Estimated by a model fitted to DFT

surrogate r2SCAN predicts that Mn on interstitial sites in the +3 charge state in GaP (space group F-43m) (zinc-blende) has an energy barrier for diffusion (excluding formation) of 1.12 eV. estimated HSE06 predicts that Sn_i in charge state 0 in ZnS (space group F-43m) (zinc-blende) has an energy barrier for diffusion (excluding formation) of 0.82 eV.